Surrogate-model predictions

According to ML-predicted HSE06, Bi in place of one Si atom paired with a Cu atom at an interstitial site in diamond cubic Si (space group Fd-3m) has a binding energy (positive if they attract) (Fermi level at the conduction band's bottom) of 0.31 eV.
According to ML-HSE06, a nearest-neighbor pair of a carbon interstitial and indium at a zirconium site in monoclinic ZrO2 has a defect-pair binding energy for In_Zr(-1) + C_i(-1) → In_Zr–C_i(-2) of 0.06 eV.
At the ML-predicted DFT-HSE06 level, a vanadium interstitial adjacent to a vanadium interstitial in rutile titanium dioxide shows a binding energy (positive if they attract) (Fermi level at the host's own trapped hole's level) of -0.09 eV.
According to ML-estimated HSE06, a complex of substitutional gold on the silicon sublattice and substitutional phosphorus on the silicon sublattice in zinc-blende SiGe (an ordered alloy) has a binding energy (positive if they attract) (Fermi level at the conduction band's bottom) of 0.66 eV.
According to ML-predicted HSE06, a vacancy on the Ga site paired with a F interstitial in zinc-blende GaSb (space group F-43m) has a charge-conserving binding energy for v_Ga(-1) + F_i(+1) → v_Ga–F_i(0) of 1.03 eV.
At the ML-HSE06 level, Ta on Hf's site next to interstitial K in monoclinic HfO2 (space group P21/c) shows a binding energy when E_F lies at the conduction band's bottom of 0.28 eV.
According to estimated HSE06, Ta at a site normally held by Hf directly beside B substituting for Zr in HfZrO4 (space group Pc) (an ordered alloy) has a stabilization energy of the pair in B_Zr(-1) + Ta_Hf(+1) → B_Zr–Ta_Hf(0) of 0.53 eV.
At the surrogate HSE06 level, the Si_In-Ti_In pair in bixbyite In2O3 (space group Ia-3) shows an equilibrium binding energy at the conduction band's bottom of -0.03 eV.